Surrogate-model predictions

formula; functional; remark; interfacial work of separation [J m-2]
PtP2(110) on a CuAlS2(101) substrate; surrogate r2SCAN+rVV10; -; 1.24
RhSi(100) on a Mg2Ge(110) substrate; surrogate r2SCAN+rVV10; this method failed a lab check: work of separation; 1.88
BaBiO3(10-1) on an AlSb(110) substrate; surrogate r2SCAN+rVV10; -; 2.28
YB6(110) on a ZrAl3(001) substrate; surrogate r2SCAN+rVV10; -; 2.71
SrSn(010) on a ZrS3(001) substrate; surrogate r2SCAN+rVV10; this method failed a lab check: work of separation; 0.85
Cmcm Zr3AlN(001) on Pm-3n V3Ge(111); surrogate r2SCAN+rVV10; -; 3.9
NbTe4(111) on a TiB(210) substrate; surrogate r2SCAN+rVV10; -; 2.26
Cu3Sn(001) on a ZrIr3(100) substrate; surrogate r2SCAN+rVV10; -; 3.89